Estimates from a network trained on simulations for possibly hypothetical materials

With ML-r2SCAN meta-GGA, we obtain for trigonal Co2RuRh2 in #164 a DOS at E_F with SOC of 1.00 per eV per atom.